Estimates, from a fitted model

Table. ML-estimated C44 [GPa].
NbMoN, 140
In<sub>2</sub>Be<sub>4</sub>S<sub>23</sub>NiAs<sub>6</sub>, 21
LiBrO<sub>3</sub>, 18
FeMnS<sub>3</sub>, 28
Mn<sub>0.9</sub>Na<sub>0.1</sub>O<sub>2</sub>, 45
Be<sub>2</sub>CO<sub>4</sub>, 46
V<sub>5</sub>Sn<sub>3</sub> (P6<sub>3</sub>/mcm), 55
Ca<sub>2.99</sub>Mg<sub>0.01</sub>Fe<sub>1.95</sub>Al<sub>0.05</sub>Ge<sub>3</sub>O<sub>12</sub>, 70